Estimates, from a fitted model

# ML-estimated thermal conductivity κ [W/m·K]
RbAg5Te3 = 0.193
Cu0.45Ag0.5In0.95Ga0.05Te2 = 1.59
LiHf2N3 = 7.6
CaBe2Sb2 = 7.3
SrS0.25Te0.75 = 3.50
Cd0.29Mn0.71Te [#216] = 2.05
TiCoBi = 13.6
S10Zn4Zr3 = 1.65
Tl3SbSe3 = 0.318
Ba0.17Ca0.83F2 = 3.96
GdAl11 = 29.7
TiPdBi = 2.75
Ba0.85Sr0.15O = 1.30
Ba3Hf2S7 = 0.96
NaBeVO4 = 4.09
Ba0.98Zr1.0864Bi0.9Pt0.0336 [#216] = 1.19
Sr6Tm2Mo3O18 = 1.69
AgSbSe1.5Te0.5 = 0.56
Rb2YLuF8 = 1.98
Sr2Mn2Ge3O12 = 3.07
Lu2Hf2O7 = 1.78
RbCu2Br3 = 0.378
Zr0.8Ti0.2ZnSb = 13.1
Cd2Sn = 37.8